* cubic calcium lead fluoride CaPbF6 [Fm-3m]: ML-r2SCAN shear modulus 21.9 GPa
* ZrNi on Ge(001): ML-r2SCAN with HSE06 band edges (remark: this method failed a lab check) electron barrier 0.41 eV
* (MgO)0.48(ZrO2)0.46(SiO2)0.06 glass: ML-r2SCAN+rVV10 (remark: a learned potential made the glass) density 4.36 g/cm³
* rhombohedral CoCr3S6O24 [R3]: ML-r2SCAN+U estimated band gap 0.10 eV
* tetragonal hafnium titanium oxide Hf3TiO8 [I-42m], native Ti interstitial: ML-HSE06 (remark: further charges may be stable) transition level above valence band (+1/0) 4.29 eV
* InAs–In0.25Al0.6875Ga0.0625P0.3125Sb0.6875 heterointerface on a (001) InP substrate: ML-HSE06 + SOC (remark: this method failed a lab check) hole barrier from the first layer into the second -0.18 eV
* Li8N2Te [I41md], V on Li's site: ML-r2SCAN with HSE06 band edges (remark: further charges may be stable) transition level above valence band (+1/0) 2.80 eV
* (HfO2)0.63(Al2O3)0.295(Lu2O3)0.075 glass: ML-r2SCAN+rVV10 (remark: a learned potential made the glass) density 7.22 g/cm³
* orthorhombic CoSrO2Br [Cmcm]: ML-r2SCAN mean electron mass 2.18 m_e
* Li4La2Y2Se7S [R3c], neutral Se vacancy, Se-rich: ML-r2SCAN defect formation energy 4.54 eV
* Cu(111) deposited on ZrO2(100) (polar orthorhombic hafnia type): ML-r2SCAN+rVV10 with HSE06 band edges electron barrier 1.38 eV
* monoclinic NaGeNbO5 [P21/c]: ML-r2SCAN mean electron mass 1.41 m_e